Surrogate-model predictions

estimated r2SCAN+rVV10 gives CuAu(101) on Bi2O3(−101) (bismite structure) (remark: this method failed a lab check: a work of adhesion's change between two substrates) an interfacial work of separation of 0.9 J/m^2.